- I4/mcm Nb₅Si₃(100) on R3̄m Ge₄As₂Te₇(0001): ML-r2SCAN+rVV10 (remark: this method failed a lab check) work of separation W_sep 2.32 J m⁻²
- I4₁/amd Sn(101) on P4/nmm PbClF(001): ML-r2SCAN+rVV10 (remark: this method failed a lab check) work of separation W_sep 0.32 J m⁻²